Predictions of a model fitted to DFT for real and hypothetical materials (not simulated directly):

crystal, theory, remark, ΔE_c (ZnSe relative to In₀.₂₅Al₀.₇₅As₀.₁₈₇₅P₀.₈₁₂₅) [eV]
In₀.₂₅Al₀.₇₅As₀.₁₈₇₅P₀.₈₁₂₅/ZnSe heterojunction on a (001) GaAs₀.₉₃₇₅P₀.₀₆₂₅ substrate, ML-HSE06 + spin-orbit coupling, this method failed a lab check, 0.0